Rough figures, taken from calculations and perturbed at random

Within approximate HSE06 hybrid DFT, the N–Cl complex (N$_{\mathrm{O}}$–Cl$_{\mathrm{O}}$) in sapphire (aluminium oxide) (remark: Cl_O–N_O(+4) may not be converged; the host may rearrange around Cl_O–N_O(+4)) is found to have a (4+/2+) transition level above the valence band of 0.74 eV. Within approximate HSE06 hybrid DFT, the Mg–C complex (Mg$_{\mathrm{Ga}}$–C$_{\mathrm{O}}$) in monoclinic gallia is found to have a pairing energy (C$_{\mathrm{O}}^{×}$ + Mg$_{\mathrm{Ga}}$′ -> (C$_{\mathrm{O}}$-Mg$_{\mathrm{Ga}}$)′, positive if bound) of -1.28 eV. Within approximate HSE06 hybrid DFT, Sn on Hf's site next to interstitial Li in monoclinic HfO2 in P21/c is found to have a (+/-) transition level above the valence band of 4.64 eV. The Si–Cl complex (Si$_{\mathrm{C}}$–Cl$_{\mathrm{C}}$) in 4H-carborundum was studied in approximate HSE06 hybrid DFT, where its pairing energy (Cl$_{\mathrm{C}}^{•••}$ + Si$_{\mathrm{C}}^{×}$ -> (Cl$_{\mathrm{C}}$-Si$_{\mathrm{C}}$)$^{•••}$, positive if bound) equals -0.13 eV.